orthorhombic Ni₄Fe₃YGe₂ (space group Ima2) was studied in ML-DFT (r2SCAN), where its quasi-static Q_LSPR (−ε_1/ε_2) at 633 nm equals 0.16. trigonal GaTa₃Zr₃BN₇ (space group P3m1) was studied in ML-DFT (r2SCAN), where its second-order elastic constant C11 equals 484 GPa.